# Properties predicted by machine learning for possibly hypothetical materials (not calculations)

formula & symmetry & theory & remark & result \\
\hline
AgNbO$_3$/KTa$_{0.25}$Sb$_{0.75}$O$_3$ heterostructure, pseudomorphic on AgNbO$_3$(001) & - & an ML model of a dielectric-dependent hybrid + spin-orbit coupling & this method failed a lab check & valence-band edge of AgNbO$_3$ above that of KTa$_{0.25}$Sb$_{0.75}$O$_3$ 1.32 eV \\
Ag2CuVTe4 & P-42m & ML-r2SCAN+rVV10 & - & bulk elastic modulus 25.5 GPa \\